Approximate values from a learned model for materials that may not exist:

The As–Sb antisite pair in Ga8SbAs7 (F-43m) (charge: 0) was studied in ML-r2SCAN+rVV10, where its energy cost of swapping two nearby atoms equals -0.27 eV. As vacancy in SrSi7As10 (Pc) was studied in ML-DD-RSH-CAM (remark: further charges may be stable), where its (0/−) charge transition level above the VBM equals 0.68 eV. KCrP2Te4S3 (C2) was studied in ML-r2SCAN+rVV10, where its effective mass of electrons equals 1.59 m_0. β-ZrMo2O8(001) covered by bcc Ta(110) was studied in ML-r2SCAN+rVV10 with HSE06 band edges (remark: this method failed a lab check), where its n-type barrier height equals 0.40 eV. melt-quenched amorphous 91.3HfO2–8.7Ta2O5 (mol%) was studied in ML-r2SCAN with HSE06's shift (remark: a learned potential made the glass; this method failed a lab check), where its predicted optical gap E_opt from Tauc extrapolation equals 5.04 eV. MgMnV(PO4)2I2 (P-1) was studied in ML-r2SCAN+U, where its m_h equals 4.3 m_0. melt-quenched amorphous Hf0.62Al0.24Y0.14O0.724N0.724 was studied in ML-r2SCAN with HSE06's shift (remark: a learned potential made the glass; this method failed a lab check), where its predicted optical gap E_opt from Tauc extrapolation equals 3.42 eV. Within ML-r2SCAN+rVV10 with HSE06 band edges, the selenium self-interstitial in Y2Sc3InAg2Se10 (P21) (remark: further charges may be stable) is found to have a (0/−) charge transition level above the VBM of 1.19 eV. YScB2N4 (R-3m) was studied in ML-DFT (r2SCAN), where its formation energy per atom equals -1.55 eV/atom. Oxygen-site carbon in La3ScO6 (Cmc21) (in the growth limit that most favours this defect) was studied in ML-r2SCAN with HSE06 band edges (remark: further charges may be stable), where its defect formation enthalpy with the Fermi energy at midgap equals 2.85 eV. Within ML-r2SCAN+rVV10 with HSE06 band edges, Ca vacancy in Ca5TeSe4 (I-4m2) (in the growth that favours it most) (remark: further charges may be stable) is found to have a defect formation enthalpy with the Fermi energy at midgap of 1.09 eV. a Zr/β-Ga2O3(100) Schottky contact was studied in ML-DFT (r2SCAN), where its interface energy equals -5.29 J/m2. Sr(001) on WO3(010) (monoclinic tungsten trioxide structure) was studied in ML-r2SCAN+rVV10 with HSE06 band edges, where its n-type barrier height equals -0.08 eV. Within ML-r2SCAN+rVV10, CaC2-type YbC2 is found to have a formation energy per atom of -0.27 eV/atom. Interstitial arsenic diffusion in CdLa2SnAs4 (P4/m) (path: the easiest) was studied in ML-r2SCAN+rVV10 on a learned potential's paths, where its barrier height for migration equals 0.61 eV. Within ML-hybrid DFT (HSE06), a hydrogen interstitial in MgSe (P63mc) (remark: further charges may be stable) is found to have a (+/0) charge transition level above the VBM of 2.07 eV.